Task: estimate the ML-r²SCAN with HSE06 band edges result for the point defect Co_Sr in Sr₂CaWO₆ (space group P2₁/c, No. 14) (in the growth limit that most favours this defect) (remark: further charges may be stable).
Answer: formation energy (charge +1, Fermi level at VBM) -0.77 eV

Task: estimate the ML-r²SCAN+rVV10 with HSE06 band edges result for the point defect O_Se in BiInSe₃ (space group R3m, No. 160) (in the growth limit that most favours this defect) (remark: further charges may be stable).
Answer: formation energy (charge +1, Fermi level at VBM) 1.20 eV

Q: What does ML-r²SCAN with HSE06 band edges give for the point defect Hᵢ in Na₂MnNbF₁₁ (space group P-3m1, No. 164) (in the growth limit that most favours this defect) (remark: further charges may be stable)?
A: The formation energy (charge +1, Fermi level at VBM) is -2.64 eV.

Q: What does ML-r²SCAN with HSE06 band edges give for the point defect Seᵢ in COSe (space group P2₁3, No. 198) (in the growth limit that most favours this defect) (remark: further charges may be stable)?
A: The formation energy (charge +1, Fermi level at VBM) is 1.04 eV.

Task: estimate the ML-r²SCAN with HSE06 band edges result for Li on Ca's site in CaSiO3 (space group P-1) (in the growth that favours it most) (remark: further charges may be stable).
Answer: formation energy (charge +1, Fermi level at VBM) 1.71 eV

Task: estimate the ML-r²SCAN with HSE06 band edges result for vanadium substituting for aluminum in aluminum tetraoxycarbide (space group Cmc2₁, No. 36) (in the growth limit that most favours this defect) (remark: further charges may be stable).
Answer: formation energy (charge +1, Fermi level at VBM) 0.62 eV

Task: estimate the ML-r²SCAN with HSE06 band edges result for the point defect Cl_O in La₆MoO₁₂ (space group R-3, No. 148) (in the growth limit that most favours this defect) (remark: further charges may be stable).
Answer: formation energy (charge +1, Fermi level at VBM) -1.15 eV

Task: estimate the ML-r²SCAN with HSE06 band edges result for the point defect Tm_Te in Ni₂MoO₄(TeO₃) (space group P2₁, No. 4) (in the growth limit that most favours this defect) (remark: further charges may be stable).
Answer: formation energy (charge +1, Fermi level at VBM) 1.51 eV